Machine-learning estimates, not calculations

ML-r2SCAN+rVV10 gives the CaO(110)–Mg(0001) interface (remark: this method failed a lab check: a work of adhesion's change between two substrates) a separation work of 1.3 J m⁻².
ML-r2SCAN+rVV10 gives R-3 Pd20Te7(01-12) on Fm-3m Pt(100) an ideal work of separation (W_sep) of 3.1 J m⁻².
ML-r2SCAN+rVV10 gives CsCuO(100) [Cmcm] on a B(01-12) [R-3m] substrate an ideal work of separation (W_sep) of 1.7 J m⁻².
ML-r2SCAN+rVV10 gives Si(111) [Fd-3m] on a BaTiSi3O9(0001) [P-6c2] substrate an ideal work of separation (W_sep) of 2.4 J m⁻².